Estimated by a model fitted to DFT

{"formula": "CdF2(111) (Fm-3m) on WS2(0001) (P6_3/mmc)", "xc": "surrogate r2SCAN+rVV10", "work of separation [J/m2]": 0.29}